# A fitted model's guesses (not calculations)

C3H10CaF2N2O4 in P-1
functional: ML-r²SCAN+rVV10
bulk over shear modulus: 2.61

Ba9W2O(CN2)N8 in P-1
functional: ML-r²SCAN with spin–orbit coupling
r2SCAN gap with the coupling: 2.01 eV